Ti$_{4}$CrCo$_{10}$Ge$_{5}$ (R$\bar{3}$m, #166) / ML-DFT (r2SCAN) / plasma frequency 2.06 eV